Estimated by a model fitted to DFT

Compound  Theory  Interfacial work of separation [J m-2]
hexagonal MoTe2(0001)/trigonal Nd2O2Se(0001) interface  ML-estimated r2SCAN+rVV10  0.38